Properties predicted by machine learning for known or invented materials

Calculations on BaHf0.75Ti0.25O3/LaAl0.5Sc0.5O3 on PrScO3(001) with an ML model of a dielectric-dependent hybrid with spin–orbit coupling (remark: this method failed a lab check) yield a CBO (LaAl0.5Sc0.5O3 − BaHf0.75Ti0.25O3) of 1.89 eV. With an ML model of a dielectric-dependent hybrid with spin–orbit coupling, we obtain for β-Al1.25In0.25Ga0.5O3/β-AlIn0.25Ga0.75O3 on β-Al0.75Ga1.25O3(001) (remark: this method failed a lab check) a CBO (β-AlIn0.25Ga0.75O3 − β-Al1.25In0.25Ga0.5O3) of -0.13 eV. With an ML model of a dielectric-dependent hybrid with spin–orbit coupling, we obtain for the YxBi1−xScO3 (x = 0.5)/KTaxNb1−xO3 (x = 0.5) heterojunction on a (001) LaYO3 substrate (remark: this method failed a lab check) a CBO (KTa0.5Nb0.5O3 − Y0.5Bi0.5ScO3) of -1.39 eV. Calculations on the β-(AlxIn1−x)2O3 (x = 0.75)/β-(AlxGa1−x)2O3 (x = 0.625) heterojunction on a (010) β-Al0.25In0.25Ga1.5O3 substrate with an ML model of a dielectric-dependent hybrid with spin–orbit coupling (remark: this method failed a lab check) yield a CBO (β-Al1.25Ga0.75O3 − β-Al1.5In0.5O3) of 0.42 eV.